At the ML-r²SCAN level, orthorhombic USn2 (Cmmm) shows an interband ε_2 at 1.5 eV of 30.

According to ML-r2SCAN+U, triclinic Na4CrO5 (P1) (at a temperature of 300 K) has a constant-volume volumetric heat capacity ρc_v of 2.5 MJ/(m³ K).

According to ML-r2SCAN shifted to the HSE06 gap, monoclinic GaTi2SbO8 (P2_1/c) has a n_∞ of 2.2.

At the ML-r²SCAN level, hexagonal Ba2MgIn7 (P6_3/m) shows a density of states at the Fermi level of 0.38 per eV per atom.

At the ML-r²SCAN level, cubic SeCoRh2 (Fm-3m) shows a resistivity–mean free path product (ρλ) of 18 ×10⁻¹⁶ Ω m².

At the ML-r²SCAN level, tetragonal Al2ZnIr4Ru (P4/nmm) shows a width of the hyperbolic region of 0.00 eV.

At the ML-r²SCAN level, Y3AuGa3Ge2 (P-62m) shows a second-order elastic constant C44 of 54 GPa.

According to ML-r²SCAN, monoclinic KLaZnF6 (P2_1/m) has a phonon free energy at 298 K of -5 meV per atom.

According to ML-r2SCAN+rVV10 with HSE06 band edges, C on P's site in GeAsP (P1) (in the growth that favours it most) (remark: further charges may be stable) has an E_f(q = -1, E_F = E_VBM) of 2.8 eV.

At the ML-r2SCAN+rVV10 level, the Pt (001)/C (0001) (graphite structure) interface (remark: this method failed a lab check) shows a work of adhesion W_ad (at most 2γ_metal) of 0.6 J/m2.

At the ML-r2SCAN+rVV10 level, rhombohedral Cd2P2Se6 (R-3) (at a temperature of 300 K) shows a constant-volume volumetric heat capacity ρc_v of 1.5 MJ/(m³ K).

At the ML-r²SCAN level, tetragonal Sr2Ru3AsSi4 (P-4m2) shows a dielectric loss factor ε″ at 633 nm wavelength of 14.

According to ML-r2SCAN+rVV10 and r2SCAN, RbLuO2 (R-3m) has a wavenumber of the highest-lying longitudinal polar phonon of 522 cm-1.

At the ML-r²SCAN level, hexagonal LaRh3Cu2 (P6/mmm) shows a Re ε_r at 633 nm wavelength of -11.

According to ML-r²SCAN, monoclinic LaY15O24 (C2) has an estimated band gap volume deformation potential of -3.4 eV.

According to ML-r²SCAN, triclinic RhGe4Zn4 (P1) has a 400–700 nm absorption cross section per volume of a sphere in water in the small-particle limit of 11 μm²/μm³.